Estimated by a model fitted to DFT

At the estimated r2SCAN+rVV10 level, the cubic TiRu(110)/hexagonal Nb₃S₄(10-10) interface shows a work of separation of 2.34 J/m2.

At the estimated r2SCAN+rVV10 level, the cubic SnF₃(111)/SiC(111)B [F-43m] interface shows a work of separation of 1.84 J/m2.

According to estimated r2SCAN+rVV10, the hexagonal MgB₂(0001)/tetragonal CuAl₂(110) interface has a work of separation of 3.82 J/m2.

According to estimated r2SCAN+rVV10, the orthorhombic BaPd(010)/cubic TmNiSb(110) interface (remark: this method failed a lab check: work of separation) has a work of separation of 1.33 J/m2.

According to estimated r2SCAN+rVV10, the cubic Ag(111)/cubic Ca(110) interface has a work of separation of 1.68 J/m2.

According to estimated r2SCAN+rVV10, the tetragonal Hf₃Ge(110)/HfO₂(010) [Pbca] interface (remark: this method failed a lab check: work of separation) has a work of separation of 3.36 J/m2.

At the estimated r2SCAN+rVV10 level, the orthorhombic AlGaN₂(010) [wurtzite (10-10)]/rhombohedral SrNiF₆(11-20) interface shows a work of separation of 1.1 J/m2.

According to estimated r2SCAN+rVV10, R-3m Pt3Te4(0001) on P-31m InSiTe3(0001) (remark: this method failed a lab check: work of separation) has a work of separation of 0.45 J/m2.

At the estimated r2SCAN+rVV10 level, the rhombohedral Bi₃Se₄(0001)/hexagonal Ta₅N₆(0001) interface shows a work of separation of 1.97 J/m2.

At the estimated r2SCAN+rVV10 level, the trigonal Ta₂C(01-11)/hexagonal Hf(10-10) interface shows a work of separation of 4.24 J/m2.

At the estimated r2SCAN+rVV10 level, the orthorhombic CuSbS₂(001)/monoclinic Ba₂ZnO₃(001) interface shows a work of separation of 0.83 J/m2.

According to estimated r2SCAN+rVV10, the TaN(11-20) [P-62m]/orthorhombic Ba₅Sb₄(100) interface (remark: this method failed a lab check: work of separation) has a work of separation of 1.34 J/m2.